Formula	Method	Remark	Electron barrier height [eV]
zirconium ditelluride (0001) contact on CaGa4O7(100)	ML-r²SCAN+rVV10 with HSE06 band edges	this method failed a lab check	2.34
MgAu(111) contact on rhombohedral alumina(0001)	ML-r²SCAN+rVV10 with HSE06 band edges	this method failed a lab check	3.62
C2/m Hf2Te(001) on I-42d ZnSnSb2(101)	ML-r²SCAN+rVV10 with HSE06 band edges	this method failed a lab check	0.35
C2/c Pd5B2(100) on F-43m ZnTe(110)	ML-r²SCAN+rVV10 with HSE06 band edges	this method failed a lab check	1.28
nickel(110) contact on BiCuS2(001)	ML-r²SCAN+rVV10 with HSE06 band edges	this method failed a lab check	0.14
ditantalum nitride (10-10) contact on magnesium sulfide (100)	ML-r²SCAN+rVV10 with HSE06 band edges	this method failed a lab check	0.98
Pm-3m MgAg(110) on R-3 Te4O9(0001)	ML-r²SCAN+rVV10 with HSE06 band edges	this method failed a lab check	0.32
Pm-3m Cu3Au(110) on I4/mmm Sr3Ti2O7(001)	ML-r²SCAN+rVV10 with HSE06 band edges	this method failed a lab check	0.48
P63/mmc V2AlC(0001) on P21/c BaO2H2(001)	ML-r²SCAN+rVV10 with HSE06 band edges	this method failed a lab check	1.73
hexagonal lanthanum(0001) contact on BaAu2P4(001)	ML-r²SCAN+rVV10 with HSE06 band edges	this method failed a lab check	0.21
Pm-3m YPd3(110) on Pnma CaH2(001), fit 3	ML-r²SCAN+rVV10 with HSE06 band edges	this method failed a lab check	1.34
silver(110) contact on BaBi2O4(11-20) [R3c]	ML-r²SCAN+rVV10 with HSE06 band edges	this method failed a lab check	0.91
zirconium monosilicide (001) contact on gallium germanium telluride (0001)	ML-r²SCAN+rVV10 with HSE06 band edges	this method failed a lab check	0.13
NbPd3(001) contact on distrontium silicide (010)	ML-r²SCAN+rVV10 with HSE06 band edges	this method failed a lab check	0.28
Pm-3n Nb3Pt(111) on Cm InGa3N4(010) [wurtzite (11-20)]	ML-r²SCAN+rVV10 with HSE06 band edges	this method failed a lab check	0.25
aluminum(111) contact on bismuth niobate (100), fit 2	ML-r²SCAN+rVV10 with HSE06 band edges	this method failed a lab check	0.87
Hf3Te2(001) contact on calcium fluoride (111)	ML-r²SCAN+rVV10 with HSE06 band edges	this method failed a lab check	4.07
NdHg(100) contact on magnesium cyanamide (01-12)	ML-r²SCAN+rVV10 with HSE06 band edges	this method failed a lab check; 4f levels left out	1.14
gallium(111) contact on lithium selenide (111), fit 2	ML-r²SCAN+rVV10 with HSE06 band edges	this method failed a lab check	1.69
YRh2(100) contact on antimony trisulfide (100)	ML-r²SCAN+rVV10 with HSE06 band edges	this method failed a lab check	0.74
Fm-3m Pb(111) on Fm-3m LiI(100)	ML-r²SCAN+rVV10 with HSE06 band edges	this method failed a lab check	2.46
I4/mmm Mn3Ga(112) on P-3m1 CaMg2Sb2(0001)	ML-r²SCAN+rVV10 with HSE06 band edges	this method failed a lab check	0.57
AuSn(10-11) contact on germanium disulfide (001)	ML-r²SCAN+rVV10 with HSE06 band edges	this method failed a lab check	1.04
Fm-3m TaC(100) on Cc Cu2SiS3(010)	ML-r²SCAN+rVV10 with HSE06 band edges	this method failed a lab check	1.50
titanium aluminide (001) contact on zinc silicon nitride (010)	ML-r²SCAN+rVV10 with HSE06 band edges	this method failed a lab check	1.86
niobium(111) contact on hexagonal cadmium selenide (10-10)	ML-r²SCAN+rVV10 with HSE06 band edges	this method failed a lab check	-0.12
dysprosium(10-11) contact on tellurium dioxide (100)	ML-r²SCAN+rVV10 with HSE06 band edges	this method failed a lab check; 4f levels left out	1.23
hafnium disilicide (010) contact on Te2SO7(110)	ML-r²SCAN+rVV10 with HSE06 band edges	this method failed a lab check	2.25
Co2FeAl(100) contact on gallium selenide (0001) [P6_3/mmc]	ML-r²SCAN+rVV10 with HSE06 band edges	this method failed a lab check	0.74
LaCu2(0001) contact on hexagonal boron nitride (0001)	ML-r²SCAN+rVV10 with HSE06 band edges	this method failed a lab check	1.74
Fm-3m Au(110) on P4mm BaPtO3(110), fit 2	ML-r²SCAN+rVV10 with HSE06 band edges	this method failed a lab check	0.59
Pm-3m ErMg(110) on Fm-3m LuN(100)	ML-r²SCAN+rVV10 with HSE06 band edges	this method failed a lab check; 4f levels left out	-0.25